Output of a DFT surrogate for known or invented materials (not calculations):

crystal; symmetry; system; functional; remark; result
BaYAgF6; P-31c; -; ML-r2SCAN meta-GGA; -; electronic permittivity 2.22
YAl0.25In0.75O3/Ba0.5Ca0.5SnO3 on SrTiO3(001); -; -; an ML model of a dielectric-dependent hybrid + SOC; this method failed a lab check; electron barrier from the first layer into the second -1.83 eV
Lu2Zn4ThO4S5; I-4m2; -; ML-r2SCAN meta-GGA; -; bulk modulus 101 GPa
Ca(111) on LiF(110) (rock salt structure); -; -; ML-r2SCAN+rVV10 with HSE06 band edges; -; electron barrier 3.88 eV
ZnScF5; P-1; -; ML-r2SCAN+U; -; shear modulus 29.7 GPa
PtS2(0001) on MgCl2(0001), lattice match 2; -; -; ML-r2SCAN+rVV10 with HSE06 band edges; -; valence offset (film less substrate) 3.16 eV
Sr2UP3; C2/m; neutral U vacancy (V_U), U-rich; ML-r2SCAN+rVV10; -; formation energy 6.16 eV
TiBO2; C2; -; ML-r2SCAN meta-GGA; -; predicted band gap 0.00 eV
SiO2/crystalline Ta3HfC4 interface; -; -; ML-r2SCAN meta-GGA; a learned potential made the glass; unrelaxed work of separation 1.05 J/m²
TiSi2(001) [Cmcm] grown on Bi2Te2S(0001); -; -; ML-r2SCAN+rVV10; this method failed a lab check; work of separation 0.48 J/m²
Li8N2Te; I41md; Cl-on-Te substitution (Cl_Te); ML-HSE06 hybrid DFT; further charges may be stable; transition level above valence band (+1/0) 2.23 eV
TcNiSi2; P21/m; -; ML-r2SCAN meta-GGA; -; plasma frequency 3.14 eV
Na2Tm2B2TeO10; P21/c; -; ML-HSE06 hybrid DFT; -; electronic permittivity 3.04
Ag(001) on GeO2(110) (rutile structure); -; -; ML-r2SCAN+rVV10 with HSE06 band edges; -; electron barrier 0.42 eV
SmSn2Te3Mo2S2 (103) surface; I4/mmm; -; ML-r2SCAN+rVV10; -; work function 4.39 eV
Nb2Ru3Se2; R3m; -; ML-r2SCAN meta-GGA; -; shear modulus 67 GPa
Fe3Ag3O4F8; Aem2; -; ML-r2SCAN+U+rVV10; -; predicted band gap 0.00 eV
amorphous Ir40Ni33Si9B18 alloy; -; -; ML-r2SCAN meta-GGA; a learned potential made the glass; formation energy -0.14 eV/atom
hexagonal BN(0001) grown on GeSb2Te4(0001), lattice match 2; -; -; ML-r2SCAN+rVV10; this method failed a lab check; work of separation 0.28 J/m²
Ca2Ni3Au9; P-4m2; -; ML-r2SCAN meta-GGA; -; plasma frequency 3.56 eV
Y3NbIr8; R3m; -; ML-r2SCAN meta-GGA; -; shear modulus 100 GPa
LaLu2GeO8; C2/c; -; ML-r2SCAN meta-GGA; -; static dielectric constant 15.9
Zr7ScVFeGe2C6; P4mm; -; ML-r2SCAN meta-GGA; -; shear modulus 111 GPa
InAs0.1875P0.8125/Al0.3125Ga0.6875Sb on GaSb(001); -; -; ML-HSE06 + SOC; this method failed a lab check; hole barrier from the first layer into the second -0.64 eV